These calculated values have been blurred a little, so none is exact

approximate r²SCAN gives Co hopping between interstitial positions in rutile germanium dioxide (q = +2, unpaired electrons: 1) (remark: By the program's test, r2SCAN's top is a crossing of two electronic states, and not a smooth saddle; If the spin changes on the way, to 3 unpaired electrons, the barrier in r2SCAN could be as low as 0.66 eV; If the spin changes on the way, to 3 unpaired electrons, the barrier in HSE06 could be as low as 0.41 eV) a ΔEm ([0 0 1] direction) of 1.49 eV.

approximate r²SCAN gives Be migration by the vacancy mechanism in Ga2O3 in C2/m (β-phase, on Ga's site, paired with a vacancy of Ga, charge -4) (remark: The guest and the vacancy have formal charges of one sign, so they may repel, and be kept together only by the definition) a ΔEm ([0 0 1] direction) of 1.77 eV.

approximate r²SCAN gives Br migration by the interstitial mechanism in In2O3 in Ia-3 (bixbyite, charge +1) a migration barrier for 3D percolation of 1.23 eV.

approximate HSE06 predicts that He hopping between interstitial positions in gallium antimonide (q = 0) has a migration barrier for 3D percolation of 0.74 eV.

approximate r²SCAN predicts that Mg hopping between interstitial positions in zinc telluride (q = +2) has a migration barrier for 3D percolation of 0.03 eV.

approximate r²SCAN gives O migration by the vacancy mechanism in SiC in P63mc (4H, on C's site, paired with a vacancy of C, charge +2) an energy barrier for migration within the (0 0 1) plane of 3.93 eV.

approximate r²SCAN gives Br hopping between interstitial positions in tetragonal strontium titanate (q = +1) (remark: The lowest form's or the saddle's largest moves, in the smaller cell and then in HSE06, add up to over 0.8 Å, so HSE06's value is less sure) a migration barrier for 3D percolation of 1.38 eV.

approximate r²SCAN gives vanadium hopping between interstitial positions in rhombohedral lithium tantalate (q = +5) (remark: The lowest form's or the saddle's largest moves, in the smaller cell and then in HSE06, add up to over 0.8 Å, so HSE06's value is less sure) a migration barrier for 3D percolation of 3.02 eV.